Surrogate-model predictions

According to surrogate r2SCAN+rVV10, hexagonal lithium phosphide (10-10) with a trigonal Ti3O(0001) overlayer (remark: this method failed a lab check: work of separation) has a work of separation of 1.7 J/m². At the surrogate r2SCAN+rVV10 level, the aluminium diboride-structured yttrium diboride (10−11)/ruthenium(0001) interface (remark: this method has passed no lab check, and failed one on pairs that react) shows a work of separation of 3.9 J/m². According to surrogate r2SCAN+rVV10, hexagonal palladium silicide (0001) with an antifluorite dirhodium phosphide (111) overlayer has a work of separation of 3.3 J/m². At the surrogate r2SCAN+rVV10 level, tetragonal CoPt(101) with a fcc copper(100) overlayer shows a work of separation of 3.5 J/m². According to surrogate r2SCAN+rVV10, tetragonal KInTe2(100) with a rhombohedral GST124(0001) overlayer has a work of separation of 0.2 J/m². At the surrogate r2SCAN+rVV10 level, the Ca-terminated orthorhombic perovskite-structured calcium zirconate (010)/barium(110) interface (remark: this method failed a lab check: a work of adhesion's change between two substrates) shows a work of separation of 0.8 J/m². At the surrogate r2SCAN+rVV10 level, hcp osmium(10-10) with a hexagonal LaCu2(10-11) overlayer shows a work of separation of 3.8 J/m². According to surrogate r2SCAN+rVV10, CsCl-type TmTl(100) with a hcp erbium(0001) overlayer has a work of separation of 2.6 J/m². According to surrogate r2SCAN+rVV10, orthorhombic antiperovskite Sr3SiO(010) with a tetragonal pentaniobium trisilicide (100) overlayer (remark: this method failed a lab check: work of separation) has a work of separation of 1.7 J/m². At the surrogate r2SCAN+rVV10 level, orthorhombic AlGaN2(010) [wurtzite (10-10)] with a cubic LaZn(111) overlayer (remark: this method failed a lab check: work of separation) shows a work of separation of 2.1 J/m². At the surrogate r2SCAN+rVV10 level, hexagonal terbium(10-11) with a CsCl-type LiTl(110) overlayer shows a work of separation of 2 J/m². According to surrogate r2SCAN+rVV10, orthorhombic calcium zirconate (100) with a cubic gallium nitride (110) overlayer has a work of separation of 1.8 J/m². At the surrogate r2SCAN+rVV10 level, P63/mmc K3As(0001) on Cm ScAl3N4(010) [wurtzite (11-20)] shows a work of separation of 0.8 J/m². At the surrogate r2SCAN+rVV10 level, tetragonal germanium dioxide (101) with a cubic FeCo(110) overlayer (remark: this method failed a lab check: work of separation) shows a work of separation of 2.3 J/m². At the surrogate r2SCAN+rVV10 level, P-421m BaS3(101) on I4/mmm Bi2O2Te(101) shows a work of separation of 0.5 J/m². According to surrogate r2SCAN+rVV10, Pm-3m ZrRu(100) on P42/mnm MgF2(100) (remark: this method failed a lab check: work of separation) has a work of separation of 1 J/m². According to surrogate r2SCAN+rVV10, tetragonal zirconia(001) with an orthorhombic titanium digermanide (001) overlayer (remark: this method failed a lab check: work of separation) has a work of separation of 1.5 J/m². According to surrogate r2SCAN+rVV10, cubic SiC2N4(100) with a cubic LiZn(100) overlayer (remark: this method failed a lab check: work of separation) has a work of separation of 1.6 J/m². According to surrogate r2SCAN+rVV10, orthorhombic Pd3S(001) with a bcc cesium(110) overlayer has a work of separation of 1.3 J/m². At the surrogate r2SCAN+rVV10 level, cubic LaNi2(100) with an orthorhombic niobium monoboride (010) overlayer shows a work of separation of 3.7 J/m². According to surrogate r2SCAN+rVV10, I-42d ZnSnP2(101) on I41/a SrMoO4(101) has a work of separation of 0.5 J/m². According to surrogate r2SCAN+rVV10, monoclinic tantalum pentoxide (100) with a hexagonal magnesium(10-11) overlayer (remark: this method failed a lab check: work of separation) has a work of separation of 0.9 J/m². According to surrogate r2SCAN+rVV10, hexagonal scandium diboride (10-11) with a hexagonal Ta2AlC(0001) overlayer has a work of separation of 4.3 J/m². At the surrogate r2SCAN+rVV10 level, cubic vanadium nitride (100) with a fcc gold(111) overlayer shows a work of separation of 1.4 J/m². According to surrogate r2SCAN+rVV10, cubic potassium chloride (100) with a bcc tantalum(100) overlayer (remark: this method failed a lab check: work of separation) has a work of separation of 0.4 J/m². According to surrogate r2SCAN+rVV10, cubic SrTl(100) with a tetragonal manganese aluminum (001) overlayer has a work of separation of 2.2 J/m². According to surrogate r2SCAN+rVV10, the MnP-structured nickel monosilicide (210)/titanium nitride (001) interface (remark: this method has passed no lab check, and failed one on pairs that react) has a work of separation of 1.9 J/m². According to surrogate r2SCAN+rVV10, tetragonal Ta2Ni(211) with a rhombohedral Pd20Te7(11-20) overlayer has a work of separation of 4.2 J/m². According to surrogate r2SCAN+rVV10, cubic Ir3Ge7(100) with a cubic neodymium monoselenide (100) overlayer has a work of separation of 1.8 J/m². At the surrogate r2SCAN+rVV10 level, rhombohedral nickel carbide (11-23) with a cubic MgAu(110) overlayer shows a work of separation of 2.8 J/m². According to surrogate r2SCAN+rVV10, the ζ-Fe2N-structured ditungsten carbide (111)/ruthenium(0001) interface (remark: this method has passed no lab check, and failed one on pairs that react) has a work of separation of 4.5 J/m². According to surrogate r2SCAN+rVV10, silica(110) [I-42d] with a hexagonal Nb3Se4(10-10) overlayer (remark: this method failed a lab check: work of separation) has a work of separation of 1.2 J/m².